These calculated values have been blurred a little, so none is exact

rutile SnO2, In_Sn-In_Sn complex by approximate HSE06 => ε(0/-1) − E_V 1.15 eV
hexagonal BN, C on the N site paired with a vacancy on the N site by approximate HSE06 (remark: C_N–v_N(0) has rearranged away from the named sites) => +1/0 charge-state transition energy above the VBM 0.25 eV
α-Al2O3, Si_Al-V_O pair by approximate HSE06 (remark: Si_Al–v_O can rearrange into a lower defect) => +3/+2 thermodynamic level (from VBM) 2.59 eV
bixbyite Y2O3, V_O-V_O complex by approximate HSE06 (remark: at or just beyond a band edge in HSE06) => energy of the -1/-3 transition above the valence band top 5.85 eV
InGaZnO4 [P2/m], N on O's site next to N on O's site, an ordered alloy by approximate HSE06 => E(+1/-1) − E_VBM 2.81 eV
HfZrO4 [Pc], nitrogen at an oxygen site paired with tungsten on the hafnium site, an ordered alloy by approximate HSE06 (remark: a level of N_O–W_Hf may be missing) => transition level above valence band (0/-1) 3.97 eV
β-Ga2O3, Ga vacancy beside substitutional Si on the Ga sublattice by approximate HSE06 (remark: the host may rearrange around Si_Ga–v_Ga(+1); Si_Ga–v_Ga can rearrange into a lower defect) => +1/-2 level relative to the VBM 1.78 eV
zinc-blende AlAs, O_As-V_Al pair by approximate HSE06 => position of the +1/0 level above the VBM 0.52 eV
wurtzite AlN [P63mc], Zn replacing an Al atom paired with the Al vacancy by approximate HSE06 (remark: Zn_Al–v_Al(+1) can rearrange into a lower defect; Zn_Al–v_Al can rearrange into a lower defect) => thermodynamic charge transition level (+1/0) from the valence band 0.58 eV
wurtzite GaN, H_i interstitial beside a vacant Ga site by approximate HSE06 => ε(-1/-2) − E_V 1.97 eV
monoclinic HfO2 [P21/c], nearest-neighbour configuration of a single Nb atom replacing Hf and Mg at a site normally held by Hf by approximate HSE06 => ε(-2/-3) referenced to the valence band edge 5.17 eV
hexagonal La2O3, complex of a Hf_La substitution and a vacancy on the O site by approximate HSE06 => energy of the +3/+2 transition above the valence band top 3.95 eV
rock-salt MgO, Na on Mg's site next to a vacancy of Mg by approximate HSE06 => 0/-1 level relative to the VBM 0.59 eV
quartz-type GeO2, Mg atom occupying a Ge site by approximate HSE06 => transition level above valence band (-1/-2) 2.68 eV
silicon, As occupying one Si site immediately neighbouring a single Si interstitial by approximate HSE06 => location of ε(+3/+1) above the valence band edge 0.23 eV
monoclinic ZrO2 [P21/c], chlorine atom occupying an oxygen site next to scandium replacing a zirconium atom by approximate HSE06 => 0/-1 charge-state transition energy above the VBM 5.28 eV
sinoite (Si2N2O), V_O-H_i complex by approximate HSE06 (remark: the host may rearrange around v_O–H_i(-3); at or just beyond a band edge in HSE06) => ε(-2/-3) − E_V 6.9 eV
bulk 2H-WSe2, single Se vacancy next to a vacancy on the W sublattice by approximate HSE06 (remark: a lower state of v_Se–v_W(-1) may be missing) => transition level above valence band (0/-1) -0.01 eV
rhombohedral LaAlO3, substitutional Mg on the Al sublattice next to a Sr_La substitution by approximate HSE06 (remark: the host may rearrange around Mg_Al–Sr_La(+2); the host may rearrange around Mg_Al–Sr_La(+1)) => thermodynamic charge transition level (+2/+1) from the valence band 0.67 eV
beta-Si3N4 [P63/m], substitutional B on the Si sublattice next to interstitial O by approximate HSE06 (remark: B_Si–O_i(+1) can rearrange into a lower defect; B_Si–O_i(0) can rearrange into a lower defect; B_Si–O_i can rearrange into a lower defect) => E(+1/0) − E_VBM 0.62 eV